crystal	method	remark	conduction band offset (CBO, Hf0.8Al0.2O1.9 relative to GaP) [eV]
amorphous Hf0.8Al0.2O1.9 on GaP	ML-r2SCAN with hybrid band edges	a learned potential made the glass; this method failed a lab check	1.6